a (0001)-oriented hexagonal Hf₂Si₃As₃S₄ surface [P6̄, no. 174] was studied in ML-r2SCAN+D4, where its specific surface energy equals 0.09 J/m2. The (10-2) surface of BaFe4InO7 [P21] was studied in ML-r2SCAN+U, where its specific surface energy equals 0.90 J/m2. a (111)-oriented monoclinic Ca₂BiSbO₆ surface [C2/m, no. 12] was studied in ML-DFT-r2SCAN, where its specific surface energy equals 0.78 J/m2. Within ML-r2SCAN+rVV10, a (150)-oriented orthorhombic Li₂In₃NiTe₅Pt surface [Cmmm, no. 65] is found to have a specific surface energy of 0.53 J/m2. a (010)-oriented orthorhombic BiSbSe₂S₂ surface [Cmc2₁, no. 36] was studied in ML-r2SCAN+rVV10, where its specific surface energy equals 0.27 J/m2. a (110)-oriented cubic Cu₃HgSe₄ surface [P4̄3m, no. 215] was studied in ML-DFT-r2SCAN, where its specific surface energy equals 0.37 J/m2. The (010) surface of Sb(N3)3 [P-1] was studied in ML-r2SCAN+rVV10, where its specific surface energy equals 0.19 J/m2. Within ML-r2SCAN+rVV10, a (001)-oriented tetragonal KSrBi₂Si₆ surface [P4/mmm, no. 123] is found to have a specific surface energy of 0.43 J/m2. The (113) surface of Y2NiRh3Ge4 [P-4m2] was studied in ML-DFT-r2SCAN, where its specific surface energy equals 1.40 J/m2. Within ML-DFT-PBEsol, a (111)-oriented tetragonal La₂MgPd₃Zn₄ surface [P4̄m2, no. 115] is found to have a specific surface energy of 1.14 J/m2. a (001)-oriented tetragonal SrRhGe₃ surface [P4/nmm, no. 129] was studied in ML-DFT-r2SCAN, where its specific surface energy equals 0.89 J/m2. Within ML-DFT-r2SCAN, the (001) surface of Ce4O3F [Cmmm] is found to have a specific surface energy of 0.87 J/m2. a (001)-oriented tetragonal Th₄AlN₃ surface [I4/mmm, no. 139] was studied in ML-DFT-r2SCAN, where its specific surface energy equals 1.10 J/m2. a (101)-oriented tetragonal LiInTe₂ surface [I4̄2d, no. 122] was studied in ML-r2SCAN+rVV10, where its specific surface energy equals 0.46 J/m2. a (112)-oriented tetragonal KBaHgSb surface [P4/nmm, no. 129] was studied in ML-DFT-r2SCAN, where its specific surface energy equals 0.36 J/m2. a (101)-oriented tetragonal Am₂Ti₈Nb₂Ir surface [I4̄m2, no. 119] was studied in ML-DFT-r2SCAN, where its specific surface energy equals 1.72 J/m2. Within ML-DFT-r2SCAN, a (011̄2)-oriented rhombohedral CoRu₂ surface [R3̄m, no. 166] is found to have a specific surface energy of 2.57 J/m2. Within ML-DFT-r2SCAN, a (311)-oriented cubic CrV₂O₄ surface [Fd3̄m, no. 227] is found to have a specific surface energy of 1.57 J/m2. a (210)-oriented cubic W₇Mo₂₄Ni surface [Fm3̄m, no. 225] was studied in ML-DFT-r2SCAN, where its specific surface energy equals 3.37 J/m2. Within ML-DFT-r2SCAN, a (001)-oriented orthorhombic Ca₂Pt₂Hg surface [Immm, no. 71] is found to have a specific surface energy of 0.86 J/m2. a (101̄4)-oriented rhombohedral KTlO₂ surface [R3̄m, no. 166] was studied in ML-DFT-r2SCAN, where its specific surface energy equals 0.45 J/m2. The (011) face of orthorhombic Sr₈Al₁₂O₂₅(O₂) [Amm2, no. 38] was studied in ML-DFT-r2SCAN, where its specific surface energy equals 1.32 J/m2. Within ML-r2SCAN+U+rVV10, a (311̄)-oriented monoclinic GdSbO₄ surface [C2/c, no. 15] is found to have a specific surface energy of 1.39 J/m2. a (001)-oriented tetragonal Zr₅Ge₃ surface [I4/mcm, no. 140] was studied in ML-DFT-r2SCAN, where its specific surface energy equals 1.74 J/m2.